Surrogate-model predictions

Sc2O3 (Ia-3), Pt_i diffusion, bixbyite, q=+4 by estimated r2SCAN -> migration barrier 2.48 eV
SiC (P63mc), Cr_i diffusion, 4H, q=+3 by ML-predicted HSE06 -> migration barrier 3.03 eV
InP, Ru_i diffusion, q=0 by estimated HSE06 -> migration barrier 0.95 eV
TaLiO3 (R3c), Na_i diffusion, rhombohedral, q=+1 by ML-r2SCAN -> migration barrier 1.66 eV
AlAs, O_i diffusion, q=-2 by ML-predicted HSE06 -> migration barrier 2.1 eV
YF3 (Pnma), Br_i diffusion, orthorhombic, q=+1 by ML-predicted r2SCAN -> migration barrier 0.92 eV
HfO2 (Pca21), I migration by the interstitial mechanism, polar orthorhombic, charge +1 by ML-predicted HSE06 -> migration barrier 1.25 eV
Ge, vacancy-mediated Fe diffusion on the Ge sublattice, q=-2 by estimated HSE06 -> migration barrier 1.13 eV
ZrO2 (P21/c), Ru_i diffusion, monoclinic, q=0 by estimated r2SCAN -> migration barrier 2.56 eV
NiSi2 (Fm-3m), vacancy-mediated S diffusion on the Ni sublattice, fluorite-type by estimated r2SCAN -> migration barrier 2.78 eV
TiO2 (P42/mnm), Fe_i diffusion, rutile, q=+1 by ML-predicted HSE06 -> migration barrier 0.66 eV
ZnO, As_i diffusion, q=+1 by ML-HSE06 -> migration barrier 1.08 eV